ML-r²SCAN predicts that the interface between largely disordered CdZr and HfO₂ (remark: a learned potential made the glass; this method failed a lab check) has an EWF of 3.5 eV.
ML-r²SCAN predicts that the interface between Sb₃Si and HfO₂ (remark: a learned potential made the glass; this method failed a lab check) has an EWF of 4.4 eV.
ML-r²SCAN gives the interface between Zn₃Re and SiO₂ (remark: a learned potential made the glass; this method failed a lab check) an EWF of 3.9 eV.
ML-r²SCAN gives the interface between crystalline Ru₃Hf and SiO₂ (remark: a learned potential made the glass; this method failed a lab check) an EWF of 4.2 eV.